Predictions of a model fitted to DFT for real and hypothetical materials (not calculations):

| Crystal | Theory | Remark | Static dielectric constant |
|---|---|---|---|
| a-Te42Si33Se25 | ML-DFT-r2SCAN | a learned potential made the glass | 8.4 |
| amorphous Sn62Mo38 oxide | ML-DFT-r2SCAN | a learned potential made the glass | 13.7 |
| a-Al2O3-P2O5-SiO2 (molar ratio 38.6:36.8:24.6) | ML-DFT-r2SCAN | a learned potential made the glass | 4.85 |
| amorphous Si94La6 oxynitride with 9% N | ML-DFT-r2SCAN | a learned potential made the glass | 5.14 |
| a-Al2O3-La2O3-ZrO2-HfO2 (molar ratio 20.3:19.6:35:25.2) | ML-DFT-r2SCAN | a learned potential made the glass | 19.3 |
| a-S71In12Ta10Se7 | ML-DFT-r2SCAN | a learned potential made the glass | 11.3 |
| a-Hf0.62In0.38O0.72N0.72 | ML-DFT-r2SCAN | a learned potential made the glass | 23.6 |
| amorphous C39B41Al20 at 3.587 g/cm³ | ML-DFT-r2SCAN | a learned potential made the glass | 13.9 |
| amorphous Sn76Si14Ni10 oxide | ML-DFT-r2SCAN | a learned potential made the glass | 13.1 |
| a-Hf0.54Ti0.35Si0.11O0.43N1.05 | ML-DFT-r2SCAN | a learned potential made the glass | 26.7 |
| amorphous Zr43La32Nb25 oxide | ML-DFT-r2SCAN | a learned potential made the glass | 23.9 |
| a-Ga2O3-In2O3-SnO2-WO3 (molar ratio 25:22.1:26.5:26.5) | ML-DFT-r2SCAN | a learned potential made the glass | 13.7 |